{"formula": "Ra2ZrO4(110) surface", "sg": "I4/mmm", "case": "from the bulk band edges", "xc": "ML-r²SCAN", "VBM depth below vacuum [eV]": 5.35}
{"formula": "Ca8Zr2FeSi2P4(102) surface", "sg": "P4mm", "xc": "ML-r²SCAN", "E_surf [J m⁻²]": 0.83}
{"formula": "Na2MgSiSe4", "sg": "I-42m", "case": "temperature: 300", "xc": "ML-r²SCAN", "direction-averaged phonon thermal conductivity of the isotopically pure crystal at 300 K from the Boltzmann transport equation with r2SCAN [W m⁻¹ K⁻¹]": 1.03}
{"formula": "La3Hf3P10Pd4Ru3", "sg": "Pm", "xc": "ML-r²SCAN", "predicted band gap Eg [eV]": 0.00}
{"formula": "ZnF2", "sg": "P4_2/mnm", "case": "diffusion of interstitial Zn, ion charge: 2, path: the easiest", "xc": "ML-r²SCAN on a learned potential's paths", "migration energy ΔEm [eV]": 0.42}
{"formula": "GaHS2(010) surface", "sg": "Pna2_1", "xc": "ML-r²SCAN", "VBM depth below vacuum [eV]": 6.69}
{"formula": "NaZnGa3Sb2Se2", "sg": "P3m1", "xc": "ML-r²SCAN", "predicted band gap Eg [eV]": 0.38}
{"formula": "ErSi on AlN(0001)", "xc": "ML-r²SCAN", "γ_int [J m⁻²]": 1.83}
{"formula": "K2MoF5", "sg": "P212121", "xc": "ML-r²SCAN+U", "conduction-band effective mass [m₀]": 0.96}
{"formula": "orthorhombic Ba2ZnAs2(110) on top of cubic ZnS(110)", "xc": "ML-r²SCAN+rVV10", "remark": "this method failed a lab check", "ideal work of separation [J m⁻²]": 0.56}
{"formula": "Y6Zr2Zn8Fe3Ir", "sg": "C2/m", "xc": "ML-r²SCAN", "Drude plasma energy ħΩ_p [eV]": 2.03}
{"formula": "melt-quenched amorphous Si26Ge26Al14Se34", "xc": "an ML model of a learned potential", "mass per unit volume [g/cc]": 3.93}
{"formula": "sillenite-type Bi12TiO20", "case": "O monovacancy, Δμ at the growth limit of lowest defect ΔHf", "xc": "ML-r²SCAN with HSE06 band edges", "remark": "further charges may be stable", "formation energy ΔEf with the Fermi level at the center of the bandgap [eV]": 0.20}
{"formula": "BiYO3/SrHf0.25Sn0.75O3 on PbZr0.25Hf0.75O3(001)", "xc": "an ML model of a dielectric-dependent hybrid with spin–orbit coupling", "remark": "this method failed a lab check", "conduction band discontinuity ΔEc (positive if higher in SrHf0.25Sn0.75O3) [eV]": -0.16}
{"formula": "TiIr2RuO8", "sg": "Cmcm", "xc": "ML-r²SCAN+U", "bulk modulus [GPa]": 268}
{"formula": "ScNiPdPt(101) surface", "sg": "Pmmm", "xc": "ML-r²SCAN", "E_vac − EF [eV]": 4.20}
{"formula": "LiSc4In4", "sg": "Pnma", "case": "(110) surface", "xc": "ML-r²SCAN", "E_vac − EF [eV]": 3.72}
{"formula": "Zr3Au/Si(001) Schottky junction, with interfacial P", "xc": "ML-r²SCAN", "γ_int [J m⁻²]": -0.52}
{"formula": "MgMnNi2C(113) surface", "sg": "P4/mmm", "xc": "ML-r²SCAN", "E_vac − EF [eV]": 4.31}
{"formula": "P6422 TaSi2(0001) on Fd-3m ZnGa2O4(100)", "xc": "ML-r²SCAN+rVV10 with HSE06 band edges", "remark": "this method failed a lab check", "n-SBH [eV]": 0.65}
{"formula": "amorphous P77Se23 oxide", "xc": "ML-r²SCAN+rVV10", "remark": "a learned potential made the glass", "formation energy E_f [eV atom⁻¹]": -1.94}
{"formula": "MnF4", "sg": "P2_12_12_1", "xc": "ML-r²SCAN", "hole effective mass mp* [m₀]": 25.9}
{"formula": "Ca5Th5Sn4", "sg": "C2/m", "xc": "ML-r²SCAN", "G-modulus [GPa]": 28.0}
{"formula": "K2PbSc2O6", "sg": "C2/m", "xc": "ML-r²SCAN", "conduction-band effective mass [m₀]": 0.79}